# Properties predicted by machine learning

Task: estimate the ML-r2SCAN+D3 result for amorphous Ga₃₇S₃₄Sb₁₆Se₁₃ (remark: a learned potential made the glass).
Answer: formation energy per atom (ΔEf) -0.5 eV atom⁻¹

Q: What does ML-r2SCAN give for amorphous La68Si27Mg5 oxide (remark: a learned potential made the glass)?
A: The formation energy per atom (ΔEf) is -3.5 eV atom⁻¹.

Q: What does ML-r2SCAN+D3 give for amorphous As₁₉Ge₁₇Sb₂₆Se₃₈ (remark: a learned potential made the glass)?
A: The formation energy per atom (ΔEf) is -0.1 eV atom⁻¹.

Task: estimate the ML-r2SCAN result for amorphous Si₀.₃₆Y₀.₃₃Al₀.₃₁O₁.₆₈ (remark: a learned potential made the glass).
Answer: formation energy per atom (ΔEf) -3.3 eV atom⁻¹

Q: What does ML-r2SCAN+D3 give for amorphous Se14Ge10S76 (remark: a learned potential made the glass)?
A: The formation energy per atom (ΔEf) is 0.0 eV atom⁻¹.

Task: estimate the ML-r2SCAN+D3 result for amorphous As₁₇Ge₁₁Se₄₁Si₁₁Te₂₀ (remark: a learned potential made the glass).
Answer: formation energy per atom (ΔEf) -0.1 eV atom⁻¹

Q: What does ML-r2SCAN+D3 give for amorphous Se₃₂Te₆₈ (remark: a learned potential made the glass)?
A: The formation energy per atom (ΔEf) is 0.1 eV atom⁻¹.

Q: What does ML-r2SCAN give for amorphous Sr₀.₆₉Y₀.₃₁O₁.₁₅₅ (remark: a learned potential made the glass)?
A: The formation energy per atom (ΔEf) is -2.9 eV atom⁻¹.